A fitted model's guesses for known or invented materials (not simulated directly):

[ML-r²SCAN] TiRuO4 [No. 12], at 300 K: lattice thermal conductivity κ_l in the absence of isotopic disorder = 15.2 W/m·K
[ML-r²SCAN] lutetium trichloride [No. 165], at 300 K: lattice thermal conductivity κ_l in the absence of isotopic disorder = 1.26 W/m·K
[ML-r²SCAN] Ag2Al2GeO6 [C2/m], at 300 K: lattice thermal conductivity κ_l in the absence of isotopic disorder = 23.6 W/m·K
[ML-r2SCAN+U] NaCo2Ni4AgO8 [No. 4], at 300 K: lattice thermal conductivity κ_l in the absence of isotopic disorder = 12.4 W/m·K
[ML-r2SCAN+rVV10] Lu2MnO4 [No. 227], at 300 K: lattice thermal conductivity κ_l in the absence of isotopic disorder = 15.6 W/m·K
[ML-r²SCAN] Rb8Mg3NiTe4O24 [P-3m1], at 300 K: lattice thermal conductivity κ_l in the absence of isotopic disorder = 3.16 W/m·K
[ML-r2SCAN+rVV10] Cs2Cd3Ge2S8 [No. 2], at 300 K: lattice thermal conductivity κ_l in the absence of isotopic disorder = 0.50 W/m·K
[ML-r2SCAN+rVV10] Cs2SeI4 [No. 139], temperature: 300: isotope-pure κ_ph at T = 300 K, averaged over directions (BTE, r2SCAN) = 0.41 W/m·K
[ML-r²SCAN] CsDy(SO4)2 [No. 52], at 300 K: lattice thermal conductivity κ_l in the absence of isotopic disorder = 1.26 W/m·K
[ML-r²SCAN] K2MoP2 [Cmcm], temperature: 300: isotope-pure κ_ph at T = 300 K, averaged over directions (BTE, r2SCAN) = 2.15 W/m·K
[ML-r2SCAN+rVV10] CdMgSe2 [No. 8], at 300 K: lattice thermal conductivity κ_l in the absence of isotopic disorder = 5.3 W/m·K
[ML-r2SCAN+rVV10] CsSnSe2S [No. 2], at 300 K: lattice thermal conductivity κ_l in the absence of isotopic disorder = 0.88 W/m·K
[ML-r²SCAN] CuHg2InS4 [No. 31], at 300 K: lattice thermal conductivity κ_l in the absence of isotopic disorder = 1.14 W/m·K
[ML-r²SCAN] Sr3CaSi2O8 [P-3m1], at 300 K: lattice thermal conductivity κ_l in the absence of isotopic disorder = 1.55 W/m·K
[ML-r²SCAN] Sr2Ga2O2S3 [No. 81], at 300 K: lattice thermal conductivity κ_l in the absence of isotopic disorder = 2.36 W/m·K
[ML-r²SCAN] CuTlZnInTe4 [C2/c], temperature: 300: isotope-pure κ_ph at T = 300 K, averaged over directions (BTE, r2SCAN) = 0.41 W/m·K
[ML-r2SCAN+rVV10] Y3PrO6 [No. 148]: isotope-pure κ_ph at T = 300 K, averaged over directions (BTE, r2SCAN) = 9.1 W/m·K
[ML-r2SCAN+rVV10] Mg2HfS4 [No. 65], temperature: 300: isotope-pure κ_ph at T = 300 K, averaged over directions (BTE, r2SCAN) = 4.6 W/m·K
[ML-r²SCAN] magnesium selenate [No. 63], at 300 K: lattice thermal conductivity κ_l in the absence of isotopic disorder = 8.6 W/m·K
[ML-r²SCAN] SnSi31O64 [No. 5], at 300 K: lattice thermal conductivity κ_l in the absence of isotopic disorder = 2.53 W/m·K
[ML-r²SCAN] Na5Bi5Te4S6 [No. 119], at 300 K: lattice thermal conductivity κ_l in the absence of isotopic disorder = 0.84 W/m·K
[ML-r2SCAN+U] Na2MnSiSe4 [Pc], at 300 K: lattice thermal conductivity κ_l in the absence of isotopic disorder = 0.89 W/m·K
[ML-r²SCAN] SrCa2CdO4 [R-3m]: isotope-pure κ_ph at T = 300 K, averaged over directions (BTE, r2SCAN) = 6.9 W/m·K
[ML-r²SCAN] Sr3Mg2Cu2P4 [P-3m1], at 300 K: lattice thermal conductivity κ_l in the absence of isotopic disorder = 4.5 W/m·K
[ML-r²SCAN] MgZn4O5 [I-4], at 300 K: lattice thermal conductivity κ_l in the absence of isotopic disorder = 29.8 W/m·K
[ML-r2SCAN+rVV10] Be4ZnTe5 [R3m]: isotope-pure κ_ph at T = 300 K, averaged over directions (BTE, r2SCAN) = 37 W/m·K
[ML-r²SCAN] sodium holmium tetrafluoride [No. 88], at 300 K: lattice thermal conductivity κ_l in the absence of isotopic disorder = 2.36 W/m·K
[ML-r²SCAN] Cu2ZnSnTe2S2 [No. 8], at 300 K: lattice thermal conductivity κ_l in the absence of isotopic disorder = 6.6 W/m·K
[ML-r2SCAN+U] Rb2Mn3V2O8(GeO3) [No. 176], at 300 K: lattice thermal conductivity κ_l in the absence of isotopic disorder = 1.75 W/m·K
[ML-r²SCAN] Na3YBi2Se6 [No. 12], at 300 K: lattice thermal conductivity κ_l in the absence of isotopic disorder = 1.36 W/m·K
[ML-r²SCAN] HgBe4Te4 [R3m]: isotope-pure κ_ph at T = 300 K, averaged over directions (BTE, r2SCAN) = 13.9 W/m·K
[ML-r²SCAN] Ag2HgTcF8 [No. 10], at 300 K: lattice thermal conductivity κ_l in the absence of isotopic disorder = 0.80 W/m·K